According to ML-r2SCAN shifted to the HSE06 gap with spin–orbit coupling, CsSn₄Bi₂As in Cc has a refractive index nc at 589 nm of 4.03.
At the ML-r2SCAN+U shifted to the HSE06 gap level, CuFeIrO₄ in P6₃/m shows a refractive index nc at 589 nm of 2.71.
At the ML-r2SCAN+rVV10 shifted to the HSE06 gap level, BaMn₂SnTe₄ in I222 shows a refractive index nc at 589 nm of 3.72.
According to ML-r2SCAN+rVV10 shifted to the HSE06 gap, C₅H₄FN₃O₂ in P1̄ has a refractive index nc at 589 nm of 1.79.
At the ML-r2SCAN shifted to the HSE06 gap level, SrMg2N2 in P-3m1 shows a refractive index nc at 589 nm of 2.36.
According to ML-r2SCAN+rVV10 shifted to the HSE06 gap, NaCuSe in Pnma has a refractive index nc at 589 nm of 2.56.
According to ML-r2SCAN shifted to the HSE06 gap, Na₂BaTa₂O₇ in I4/mmm has a refractive index nc at 589 nm of 2.02.
At the ML-r2SCAN+rVV10 shifted to the HSE06 gap level, SrTa2Se6 in P-31m shows a refractive index nc at 589 nm of 3.44.
At the ML-r2SCAN shifted to the HSE06 gap level, HoOBr in P4/nmm shows a refractive index nc at 589 nm of 2.00.
According to ML-r2SCAN shifted to the HSE06 gap, YTaN₂Se in I4mm has a refractive index nc at 589 nm of 3.06.
At the ML-r2SCAN shifted to the HSE06 gap level, Ca12Bi7InGe12O48 in R-3 shows a refractive index nc at 589 nm of 2.01.
At the ML-r2SCAN+U shifted to the HSE06 gap level, KCoB₄O₆F₃ in P2₁/c shows a refractive index nc at 589 nm of 1.53.
According to ML-r2SCAN shifted to the HSE06 gap, Ba₄GaSbO₈ in R3c has a refractive index nc at 589 nm of 1.94.
At the ML-r2SCAN shifted to the HSE06 gap level, ScGeBSe₄ in Cc shows a refractive index nc at 589 nm of 3.49.
At the ML-r2SCAN+rVV10 shifted to the HSE06 gap level, GeSb₂H₂OF₆ in I4̄2m shows a refractive index nc at 589 nm of 1.74.
At the ML-r2SCAN shifted to the HSE06 gap level, Sr₃Ca₂Mg₁₀N₁₀ in Cc shows a refractive index nc at 589 nm of 2.39.